{"formula": "LiSiS2", "sg": "P2/m", "xc": "ML-r²SCAN shifted to the HSE06 gap", "birefringence at long wavelengths": 0.140}
{"formula": "Li4CdZnTi4O12", "sg": "C2", "xc": "ML-r²SCAN shifted to the HSE06 gap", "birefringence at 589 nm": 0.113}
{"formula": "Co2GaF7", "sg": "P21", "xc": "ML-r²SCAN+U", "mean field temperature [K]": 33}
{"formula": "HfTiO4", "sg": "P1", "case": "temperature: 300 K", "xc": "ML-r2SCAN", "frequency below which heat is carried (50%) [cm-1]": 57.0}
{"formula": "LiScFe3Si8B48", "sg": "Pm", "xc": "ML-r2SCAN", "net magnetic moment [μB/atom]": 0.001}
{"formula": "La(111)–V2C(111) interface", "xc": "ML-r²SCAN+rVV10", "spacing [Å]": 1.65}
{"formula": "Ti4Sb2N", "sg": "I4/mmm", "xc": "ML-r2SCAN", "absorption of a small sphere in water (700 to 1350 nm) [μm²/μm³]": 6.10}
{"formula": "Tl6Hf2O7", "sg": "P-3", "xc": "ML-r2SCAN", "predicted least direct gap [eV]": 1.86}
{"formula": "Sr3In11Pd2S17", "sg": "Immm", "xc": "ML-r2SCAN", "interband ε2 (3 eV)": 4.38}
{"formula": "Al2GaAs3", "sg": "P3m1", "xc": "ML-HSE06", "predicted band gap with spin-orbit coupling [eV]": 1.77}
{"formula": "ScRu3B4", "sg": "Cmcm", "xc": "ML-r2SCAN", "unscreened plasma energy of free electrons [eV]": 2.60}
{"formula": "LiAl2TaW2N6", "sg": "Cmcm", "case": "at 300 K", "xc": "ML-r2SCAN", "isochoric heat capacity [MJ/(m³ K)]": 3.09}